Machine-learning estimates, not calculations

1. monoclinic HfO2 (space group P21/c), substitutional Al on the Hf site immediately neighbouring one Na atom in place of a host Hf atom: estimated HSE06 (remark: shallow levels aren't counted) transition level for 0/-1 relative to the VBM 0.94 eV
2. 4H-SiC (space group P63mc), Al_Si substitutional defect paired with the Br-on-Si substitution at nearest-neighbour distance: estimated HSE06 (remark: shallow levels aren't counted) -1/-2 level, VBM-referenced 2.9 eV